Estimates for ideal, clean interfaces

ZrTe(10-10) on top of Sb2Se3(100) | ML-estimated r2SCAN+rVV10 (remark: this method failed a lab check: work of separation) | work of separation: 0.35 J/m^2
Ba3SnO(110) on top of Nb(100) | ML-estimated r2SCAN+rVV10 | work of separation: 1.32 J/m^2
P-3m1 SiTe2(0001) on I-42d CuInSe2(101) | ML-estimated r2SCAN+rVV10 (remark: this method failed a lab check: work of separation) | work of separation: 0.31 J/m^2
AlB2(10-12) on top of TmAu(110) | ML-estimated r2SCAN+rVV10 | work of separation: 2.7 J/m^2
MoGe2(101) on top of MgB2(10-10) | ML-estimated r2SCAN+rVV10 | work of separation: 3.04 J/m^2
LaS(100) on top of Ni3Sn4(001) | ML-estimated r2SCAN+rVV10 | work of separation: 1.71 J/m^2
P-62m Pd2Si(11-21) on Fd-3m LaPt2(111) | ML-estimated r2SCAN+rVV10 | work of separation: 3.05 J/m^2
YNi2(100) on top of YAg(100) | ML-estimated r2SCAN+rVV10 | work of separation: 3.08 J/m^2
P3121 IrGe4(10-10) on Fm-3m Pt(100) | ML-estimated r2SCAN+rVV10 | work of separation: 3.78 J/m^2
P-3m1 Co2AlSi2(0001) on P6422 TaSi2(10-11) | ML-estimated r2SCAN+rVV10 | work of separation: 3.11 J/m^2
Pm-3n W(110) on P21/m NbSe3(10-1) | ML-estimated r2SCAN+rVV10 | work of separation: 2.45 J/m^2
ZrN(100) on top of CsAu(110) | ML-estimated r2SCAN+rVV10 (remark: this method failed a lab check: work of separation) | work of separation: 0.8 J/m^2